Machine-learning estimates, not calculations

Fm-3m InTe(111) on Pm-3m K3OI(100)
functional: surrogate r2SCAN+rVV10
remark: this method failed a lab check: work of separation
work of separation: 0.8 J m⁻²

tetragonal PdHg(111) on top of orthorhombic WTe2(001)
functional: surrogate r2SCAN+rVV10
work of separation: 1 J m⁻²